* Sn impurity in Co at T = 750 K: ML-r2SCAN ΔG_seg (bulk → GB) -0.6 eV
* IrPdRu2 [Pm-3m]: ML-PBEsol room-temperature resistivity 9 μΩ-cm
* K3TaSe4 [I-43m]: ML-r2SCAN+rVV10 (remark: without LO-TO splitting) highest-frequency Γ mode without LO–TO splitting 287 cm-1
* (112̄0)-oriented rhombohedral Bi₂Fr₆O surface [R3̄]: ML-r2SCAN specific surface energy 0.2 J/m^2
* (110)-oriented tetragonal Ni₄Mg₅ surface [I4/mmm]: ML-RPBE RPBE adsorption energy of CO -1.7 eV
* Si₀.₈₄₃₇₅Ge₀.₁₅₆₂₅/Hg₀.₃₁₂₅Zn₀.₆₈₇₅Se heterojunction, (001) orientation, at the in-plane lattice constant of In₀.₇₅Al₀.₂₅As: ML-HSE06+SOC (remark: this method failed a lab check) valence band offset of Si₀.₈₄₃₇₅Ge₀.₁₅₆₂₅ with respect to Hg₀.₃₁₂₅Zn₀.₆₈₇₅Se 0.6 eV
* GaN with an a-Ga₀.₉Hf₀.₁O₁.₁₃Ta₀.₂₈ overlayer: ML-r2SCAN with hybrid band edges (remark: a learned potential made the glass; this method failed a lab check) conduction band discontinuity (Ga₀.₉Hf₀.₁O₁.₁₃Ta₀.₂₈ relative to GaN) 0.6 eV
* Al₂O₃(011̄2) [R3̄c] on top of CsICl₂(011̄2) [R3̄m]: ML-r2SCAN+rVV10 with HSE06 band edges valence band offset of Al₂O₃ with respect to CsICl₂ -1.1 eV